## C14H18BrNOSe [P2_1]
ML-r2SCAN + SOC results
valence-band spin-splitting energy: 3.5 meV

## Ge3Na2O9Pt [P6_3/m]
ML-r2SCAN + SOC results
valence-band spin-splitting energy: 0.0 meV

## GaNb3O9 [P2_1]
ML-r2SCAN + SOC results
valence-band spin-splitting energy: 0.4 meV

## I7Sn2Tl [P-1]
ML-r2SCAN + SOC results
valence-band spin-splitting energy: 0.0 meV